Estimates only: a machine-learned model predicted what each named method would give, and no value below is a calculation or measurement. Some random noise has been added.

The ML-predicted DFT (r2SCAN) result for the film-substrate work of separation (including relaxation, with the impurity remaining on the surface where it is more stable) of an interface holding 1.1e15 boron atoms per square centimetre between Pt (111) and IrO2 (110) (rutile type) (remark: not checked against measurements) is 3.53 J/m².
Using ML-predicted DFT (r2SCAN), we find that the interfacial segregation energy for a substitutional nitrogen atom at an interface site in the ZrSi/Si (110) stack (remark: an idealized interface) is about -1.8 eV.
The relaxed work of separation that ML-predicted DFT (r2SCAN) assigns to Ru (0001) deposited over carbon at an areal density of 7.9 nm^-2 on YVO4 (100) (zircon type) (remark: not checked against measurements) is 0.5 J/m².
Note on the B_Si substitutional defect where Ti3Cu4 meets Si (110) (remark: an idealized interface): interfacial segregation energy (energy at the preferred interface site, taking the semiconductor interior as zero) with ML-predicted DFT (r2SCAN) is -1.7 eV.
Going by ML-predicted r2SCAN+rVV10, the relaxed separation work (lower of the values for leaving the impurity on the film or on the substrate) for Sn (100) on Hf-ended SrHfO3 (101) (orthorhombic perovskite type) with 6.0 atoms of hydrogen per square nanometre trapped beneath the film (remark: this method failed a lab check: a work of adhesion's change between two substrates) should be about 0.5 J/m².
With ML-predicted DFT (r2SCAN), the interface segregation energy (referenced to the dopant inside the semiconductor, negative if the best interface site attracts it) for the sulfur-on-Si substitution at the Si (100) face beneath a layer of PdGe (remark: an idealized interface) is -2.04 eV.
Here the binding energy (positive if they attract) (between neutral defects) for Y on Ge's site next to interstitial Zr in diamond-cubic Ge (Fd-3m) is given by ML-predicted hybrid DFT (HSE06) as 1.78 eV.
Note on a layer of Rh (111) on a substrate of LiF (110) (rock salt type) with 1/2 ML of oxygen sandwiched between them (remark: this method failed a lab check: a work of adhesion's change between two substrates): relaxed adhesion energy (work per area to split the interface, minimized over which surface keeps the impurity) with ML-predicted r2SCAN+rVV10 is 0.57 J/m².
Going by ML-predicted hybrid DFT (HSE06), the binding energy (positive = bound) for neutral pair from neutral constituents for the La–Sr complex (La_Mg–Sr_Mg) in B1 MgO should be about 0.6 eV.
Modelling a nearest-neighbor Sc_i–Cl_i pair in zinc-blende boron arsenide with ML-predicted hybrid DFT (HSE06), one finds that the binding energy (positive if they attract) (between neutral defects) is 1.6 eV.
Evaluating the binding energy of the complex (neutral defects, energy cost of separating the pair) for the Sb-Se pair (Sb_O–Se_O) in θ-Al2O3 (C2/m) with ML-predicted hybrid DFT (HSE06) gives about -0.96 eV.
ML-predicted DFT (r2SCAN) puts the relaxed work of separation for an overlayer of Co (0001) on HfO2 (111) (baddeleyite structure) with 14.4 fluorine atoms per square nanometre at the buried interface (remark: not checked against measurements) at about 0.4 J/m².
The ML-predicted hybrid DFT (HSE06) prediction for the binding energy for neutral pair from neutral constituents (energy released on pairing) of scandium replacing silicon complexed with the manganese interstitial in zinc-blende SiGe (F-43m, ordered mixed crystal) is 1.5 eV.
